TiO2(100) (P4_2/mnm)/tetragonal PbTiO3(100) interface | ML-r2SCAN+rVV10 with HSE06 band edges | VBO (TiO2 relative to PbTiO3): -0.65 eV
cubic NaCl(100)/tetragonal Ba3SiO5(001) interface | ML-r2SCAN+rVV10 with HSE06 band edges | VBO (NaCl relative to Ba3SiO5): -3.22 eV